Au₂In in P2₁/m, no. 11
functional: ML-r2SCAN
hyperbolic window width: 0.00 eV